ML estimates for real and hypothetical materials (not first-principles results).

At the ML-r²SCAN+D4 level, Sc2Lu2SeS4O (P-1) shows an energy of formation of -2.5 eV/atom.

According to ML-r2SCAN, PdNiAl16 (I4/mmm) has an energy of formation of -0.1 eV/atom.